Learned estimates of DFT results for possibly hypothetical materials

[ML-DD-r²SCANH with spin-orbit coupling] Rb₄CeO₄ (#2): estimated energy band gap = 5.2 eV